Estimated by a model fitted to DFT

formula & method & remark & work of separation [J/m²] \\
\hline
hexagonal Cr$_2$AlC (0001) on trigonal Se (10$\bar{1}$0) & ML-r²SCAN+rVV10 & this method failed a lab check: work of separation & 4.2 \\
cubic LaS (100) on hexagonal PbI$_2$ (0001) & ML-r²SCAN+rVV10 & this method failed a lab check: work of separation & 0.5 \\
monazite NdPO$_4$ (010) on chalcopyrite MgGeP$_2$ (110) & ML-r²SCAN+rVV10 & - & 0.9 \\
TaN (10$\bar{1}$0) (P$\bar{6}$m2) on tetragonal Zr$_3$Te (100) & ML-r²SCAN+rVV10 & - & 2.6 \\